A machine-learned model estimated all of the following values to approximate the stated functional; they are not calculations or measurements. Some random noise has been added.

The ML-HSE06 functional places the pair stabilization energy (energy saved by combining two neutral defects into a neutral complex) for the nearest-neighbour configuration of an added Ag atom on top of the layer and Cr on the W sublattice in monolayer WSe2 at 1.24 eV.
The table lists the ML-r2SCAN relaxed interfacial work of separation for the Cr(110)/B-ended ScB2(11-21) (aluminium diboride structure) interface with 0.21 ML of F (remark: not checked against measurements) as 3.64 J/m2.
Using ML-HSE06, we find that the binding energy (energy released when two neutral defects form a neutral pair) for the first-neighbour pair formed by the Cu-on-Si substitution and an extra W atom between lattice sites in SiGe (F-43m) is 2.1 eV.
Estimated interfacial work of separation (both surfaces relaxed, impurity retained by the one that binds it more strongly) for the Cu(111)/molybdenum disilicide-type WSi2(001) stack with N at 1/3 monolayer coverage between the layers (remark: not checked against measurements) (ML-r2SCAN): about 2.1 J/m2.
